Compound & Symmetry & Method & Optical dielectric constant \\
\hline
Ca2SiSe4 & P21/c & ML-r2SCAN and r2SCAN+rVV10 & 5.59 \\